Surrogate-model predictions

estimated r²SCAN+rVV10 gives a film of Cr(110) on rutile-structured SiO2(100) (remark: this method failed a lab check: a work of adhesion's change between two substrates) a work of separation of 1.06 J/m².